Estimates for ideal, clean interfaces

1. Ti (0001)/α-silicon nitride-structured Si₃N₄ (101̄0): surrogate r2SCAN+rVV10 (remark: this method failed its lab check) work of separation 3.93 J/m²
2. R-3m Bi(01-12) on F-43m NbRuSb(110): surrogate r2SCAN+rVV10 (remark: this method failed a lab check: work of separation) work of separation 1.59 J/m²
3. NbPd₃ (112) grown on BeSiN₂ (100): surrogate r2SCAN+rVV10 (remark: this method failed a lab check: work of separation) work of separation 3.33 J/m²
4. YSb (100) grown on LaRu₂ (100): surrogate r2SCAN+rVV10 work of separation 1.89 J/m²